Estimates, from a fitted model

For each compound: ML-estimated total thermal conductivity [W/(m K)]; ML-estimated Debye temperature [K]; ML-estimated Young's modulus [GPa]; ML-estimated volume per atom [Å^3]
Cs2Hg3Te4, 0.321, 110, 25, 37.4
LuLi2AuCl8, 1.14, 174, 24, 23.5
NiSb3, 21.3, 239, 100, 23.1
Cd0.76Be0.24Se, 2.49, 214, 55, 24.9
BaPbBiSe3F, 0.59, 175, 53, 27.5
HfSe5, 3.38, 156, 34, 25.6
KNbB2O6, 3.27, 418, 79, 12.93
Pb0.85Sn0.15S, 0.79, 202, 67, 25.9
HgBi2Se4, 0.62, 149, 42, 27.9
Ag4GeTe4, 0.295, 135, 26, 27.6
GeP2W5, 12.5, 354, 310, 14.51
LaCo2O, 9.0, 288, 110, 15.47
Mg0.4Fe0.6SiN2Yb0.02O0.03 (Pna2_1), 9.3, 728, 240, 10.79
Ca3B3N5, 8.1, 526, 110, 13.12
VNiAs, 3.53, 359, 180, 13.02
BeAl1.98Cr0.02O4, 28.6, 1045, 400, 8.17
Sc1.6Cu0.4S2.65, 2.94, 376, 90, 20.1
ZrAs2Pd4, 5.4, 231, 100, 16.04
Ge2SeH6, 3.99, 196, 16, 15.29
KPb2Br5, 0.394, 124, 21, 31.4
Se0.9S0.1O2 (Aea2), 1.60, 229, 31, 14.93
TbSbRh, 8.8, 248, 130, 21.0
TiCo2O3, 4.04, 492, 180, 10.23
CoPSe, 15.6, 507, 260, 14.77